Approximate values: calculated results with some random noise added.

In approximate hybrid DFT (HSE06), the (0/-1) defect level above the top of the valence band associated with V(C)–Si(C) in diamond (carbon) is 1.62 eV.
Here the (+1/0) defect level above the top of the valence band for V(C)–Si(C) in cubic carbon (Fd-3m, cubic) is given by approximate hybrid DFT (HSE06) as 0.16 eV.
The (+4/+3) defect level above the top of the valence band for interstitial H next to interstitial N in monoclinic HfO2 (P21/c) (remark: H_i–N_i can rearrange into a lower defect), according to approximate DFT (r2SCAN), is 0.24 eV.
Within the approximate PBE0 approximation, the (0/-2) defect level above the top of the valence band for H(i)–Li(Mg) in magnesia takes the value about 5.5 eV.
Density functional theory with approximate PBE0 puts the (+4/+2) defect level above the top of the valence band for C(O)–C(O) in baddeleyite (zirconium oxide) (remark: a level of C_O–C_O may be missing) at about 3.2 eV.
Note that the approximate hybrid DFT (HSE06) (0/-1) defect level above the top of the valence band for a vacancy of N next to interstitial H in wurtzite AlN (P63mc) is 5.2 eV.
For the (+1/0) defect level above the top of the valence band of O on F's site next to O on F's site in CaF2 (Fm-3m), approximate hybrid DFT (HSE06) yields 4.4 eV.
Approximate DFT (r2SCAN) (0/-2) defect level above the top of the valence band for Se vacancy in zinc-blende ZnSe (F-43m) (remark: at or just beyond a band edge in HSE06): about 1.60 eV.
